# Machine-learning estimates for materials that may not exist (not simulated directly)

Within ML-r²SCAN+rVV10, non-crystalline Ga–Te–Se (27 at.% Ga, 55 at.% Te and 18 at.% Se) (remark: a learned potential made the glass) is found to have a mass density of 5.3 g/cm^3.
Within ML-r²SCAN+rVV10, non-crystalline HfTiTaOx (Hf:Ti:Ta = 53:29:18) (remark: a learned potential made the glass) is found to have a mass density of 7.7 g/cm^3.
Within ML-r²SCAN+rVV10, non-crystalline Hf-Al-O-N (cation ratio Hf:Al = 85:15, N/(N+O) = 0.37) (remark: a learned potential made the glass) is found to have a mass density of 9.2 g/cm^3.
Within ML-r2SCAN meta-GGA, a-Ni–Zr–Ta–Cr (57 at.% Ni, 29 at.% Zr, 8 at.% Ta and 6 at.% Cr) (remark: a learned potential made the glass) is found to have a mass density of 8.8 g/cm^3.
Within ML-r²SCAN+rVV10, non-crystalline GeZrTaBiOx (Ge:Zr:Ta:Bi = 70:17:7:6) (remark: a learned potential made the glass) is found to have a mass density of 4.6 g/cm^3.
Within ML-r²SCAN+rVV10, non-crystalline lanthanum scandium oxide (Sc/(La+Sc) = 0.4) (remark: a learned potential made the glass) is found to have a mass density of 5.5 g/cm^3.
Within ML-r²SCAN+rVV10, amorphous Hf61Zr26Sc7Si6 oxide (remark: a learned potential made the glass) is found to have a mass density of 7.7 g/cm^3.
Within ML-r²SCAN+rVV10, non-crystalline LaTaOx (La:Ta = 56:44) (remark: a learned potential made the glass) is found to have a mass density of 7.1 g/cm^3.
Within ML-r²SCAN+rVV10, non-crystalline SiZnOx (Si:Zn = 75:25) (remark: a learned potential made the glass) is found to have a mass density of 2.7 g/cm^3.
amorphous Ba55Si45 oxide was studied in ML-r²SCAN+rVV10 (remark: a learned potential made the glass), where its mass density equals 4.4 g/cm^3.
Within ML-r²SCAN+rVV10, non-crystalline HfLaAlOx (Hf:La:Al = 50:37:13) (remark: a learned potential made the glass) is found to have a mass density of 7.5 g/cm^3.
Within ML-r²SCAN+rVV10, amorphous Ge21P7Te55Se17 (remark: a learned potential made the glass) is found to have a mass density of 5.0 g/cm^3.